formula; functional; unrelaxed separation energy per unit area [J/m^2]
monolayer MoSSe (S side down) on a Sc(0001) electrode; ML-r2SCAN+rVV10; 3.03
monolayer ZrS3 on a Td-MoTe2 electrode; ML-r2SCAN+rVV10; 0.29
monolayer SnS on a RuO2(110) electrode; ML-r2SCAN+rVV10; 1.90
monolayer Bi2Te3 on an Ir(110) electrode; ML-r2SCAN+rVV10; 3.15